These calculated values have been blurred a little, so none is exact.

With exchange and correlation described by approximate DFT-r2SCAN, the energy at the In site in bulk In0.5Al0.5As relative to the main interface site for Si in place of Al or In at the interface of In0.5Al0.5As on InP(001) (1.43×10¹⁴ per cm²) is about 0.30 eV.
Q: What is the approximate DFT-r2SCAN relative energy (Ge site in the 2nd Ge atomic layer vs. main interface site) for the Ge/Si(110) heterostructure with an interfacial Ge or Si atom replaced by Sb (impurity sheet density 1.59×10¹⁴ cm⁻²)? A: about 0.0 eV.
Within approximate DFT-HSE06, the E(interstitial in In0.5Ga0.5P bulk) − E(main interface site) for interstitial Cu at the In0.5Ga0.5P/GaAs(001) interface (impurity sheet density 1.56×10¹⁴ cm⁻²) comes to about -0.08 eV.
Entry for In in place of Ge at the interface of GaAs on Ge(110) (1.46×10¹⁴ per cm²): approximate DFT-r2SCAN substitutional impurity energy in the first atomic plane of germanium, referenced to the principal interfacial site = about -0.02 eV.
With the approximate DFT-r2SCAN functional, the substitutional impurity energy in the first atomic plane of silicon, referenced to the principal interfacial site for N in place of Ge or Si at the interface of Si0.5Ge0.5 on Si(111) (1.95×10¹⁴ per cm²) (remark: another sort of site lies lower; the alloy is an ordered stand-in) works out to 0.15 eV.
What does approximate DFT-HSE06 give for the site energy w.r.t. the main interface site (substituting for Ga, 4th GaSb atomic layer) of Zn in place of Ga at the interface of InAs on GaSb(001) (1.33×10¹⁴ per cm²)? about 0.06 eV.
